Estimates, from a fitted model

For each compound: ML-estimated bulk modulus [gigapascals]; ML-estimated Debye characteristic temperature [K]; ML-estimated enthalpy of formation [eV atom⁻¹]; ML-estimated coefficient of thermal conductivity [W/(m K)]
Co24Si136 = 123 564 -0.12 19.7
Al$_{2}$Ni$_{5}$Y = 141 417 -0.56 23.8
Al$_{2}$BaF$_{2}$O$_{7}$Si$_{2}$ = 95 534 -3.50 2.55
BIr$_{2}$ = 332 330 -0.13 27.2
Gd$_{4}$O$_{12}$Zr$_{3}$ (P$\bar{1}$, triclinic) = 156 474 -3.85 2.29
Sb$_{12}$Se = 39.6 190 -0.04 7.3
Cu$_{0.99}$Pt$_{0.01}$ = 142 343 -0.01 350
IOY = 37.8 223 -3.02 3.53